Estimated by a model fitted to DFT

## quartz (silica) (P3221, No. 154), pair made of Se replacing O and an interstitial H atom (Se_{O}–H_{i})
ML-estimated HSE results
remark: shallow levels aren't counted
transition level above valence band (+2/+1): 0.22 eV

## ferroelectric orthorhombic hafnium oxide, pair made of P replacing O and Zr replacing Hf (P_{O}–Zr_{Hf})
estimated HSE results
remark: shallow levels aren't counted
transition level above valence band (+7/+5): 1.34 eV

## gallium nitride, pair made of Fe replacing Ga and Lu replacing Ga (Fe_{Ga}–Lu_{Ga})
estimated HSE results
remark: shallow levels aren't counted
transition level above valence band (0/-1): 2.69 eV

## 4H-SiC (P63mc), F on C's site next to interstitial Cu
surrogate HSE results
remark: shallow levels aren't counted
transition level above valence band (+4/+2): 0.16 eV

## wurtzite ZnO (P63mc), Mo on Zn's site next to Ti on Zn's site
surrogate HSE results
remark: shallow levels aren't counted
transition level above valence band (+4/+3): 0.99 eV

## sapphire (alumina), pair made of I replacing O and Zn replacing Al (I_{O}–Zn_{Al})
estimated HSE results
remark: shallow levels aren't counted
transition level above valence band (+2/+1): 0.98 eV

## aluminum nitride, pair made of Sn replacing Al and an interstitial Mn atom (Sn_{Al}–Mn_{i})
ML-predicted HSE results
remark: shallow levels aren't counted
transition level above valence band (+2/+1): 2.56 eV

## silicon, pair made of substitutional Pd and an interstitial Li atom (Pd_{Si}–Li_{i})
surrogate HSE results
remark: shallow levels aren't counted
transition level above valence band (+1/0): 0.49 eV

## monoclinic zirconia, pair made of In replacing Zr and Ta replacing Zr (In_{Zr}–Ta_{Zr})
ML-predicted HSE results
remark: shallow levels aren't counted
transition level above valence band (+2/+1): 0.28 eV